Machine-learning estimates for materials that may not exist (not calculations).

At the ML-r²SCAN+rVV10 level, RuGa2(001)/ScAlN2(010) [wurtzite (10-10)], coincidence cell 2 (remark: this method failed a lab check) shows a work per unit area to separate the interface into two free surfaces of 2.10 J/m². According to ML-r²SCAN+rVV10, WTe2(001)/GeSe(001) (remark: this method failed a lab check) has a work per unit area to separate the interface into two free surfaces of 0.29 J/m².